Rough figures, taken from calculations and perturbed at random.

For diffusion of the Hf_In-V_In complex in InP (indium phosphide) (q = -2), we find the approximate DFT (r2SCAN) migration energy (Em) for three-dimensional transport to be 1.5 eV.
The approximate r2SCAN+rVV10 with HSE06 band edges functional places the p-type barrier height for the 1L MoSSe (S side down)/MoSi2(110) interface (remark: this method failed a lab check: a barrier's change between two contacts, against spectra) at 2.57 eV.
Approximate hybrid DFT (HSE06) puts the migration barrier height along [0 0 1] for migration of the gold interstitial in rutile titanium dioxide (q = +1) at 0.65 eV.
With the approximate HSE06 with spin–orbit coupling functional, the valence band offset (Al0.0625Ga0.9375As relative to GaAs0.25P0.75) for Ga0.9375Al0.0625As/GaP0.75As0.25, pseudomorphic on GaAs(001) works out to 0.22 eV.
Our approximate r2SCAN+rVV10 with HSE06 band edges estimate of the conduction band offset (WSeTe relative to SnSe2) for a WSeTe/SnSe2 van der Waals heterostructure (remark: unreliable, as it has next to no gap) is about 1.74 eV.
